Properties predicted by machine learning for real and hypothetical materials

[ML-r2SCAN+rVV10] Fm-3m ErSb(100) on Fm-3m MgO(100) (remark: this method failed a lab check): work per unit area to separate the interface into two free surfaces = 0.56 J m⁻²
[ML-r2SCAN with HSE06 band edges] ordered Ga₀.₂₅Al₀.₇₅P (P4̄3m, No. 215), P vacancy (remark: further charges may be stable): trap level Et − Ev (0/−) = 1.64 eV
[ML-r2SCAN+U] KRbNi₂Cr₃O₁₂ (P2₁3, No. 198): shear modulus G = 36.4 GPa
[ML-r²SCAN] LiAlB4C4 (P21/c), (011) surface: specific surface energy = 1.77 J m⁻²
[ML-r²SCAN] Mg7Sc4Ge2PbS10 (Cc): ε_inf = 8.7
[ML-r²SCAN] amorphous Ca81Ti13Al2Sc4 (remark: a learned potential made the glass): density ρ = 2.05 g/cm3
[ML-r²SCAN] Ta₀.₄₇Si₀.₂₈Hf₀.₂₅O₂.₂₃₅ glass (remark: a learned potential made the glass): static dielectric constant ε0 = 12.1
[ML-r²SCAN] amorphous As41Ge25Se34 (remark: a learned potential made the glass): static dielectric constant ε0 = 13.6
[ML-r2SCAN with HSE06's shift] amorphous Si54Al23Y23 oxide (remark: a learned potential made the glass; this method failed a lab check): estimated Tauc gap = 6.51 eV
[ML-r2SCAN with HSE06 band edges] VN/CdZnTe₂(001) interface (remark: this method failed a lab check): n-type barrier height = 0.83 eV
[ML-r²SCAN] AgPtIn₆ (P4̄n2, No. 118): shear modulus G = 18.5 GPa
[ML-r²SCAN] Hf₄₆Si₅₄ glass (remark: a learned potential made the glass): energy of formation from the elements = -0.52 eV per atom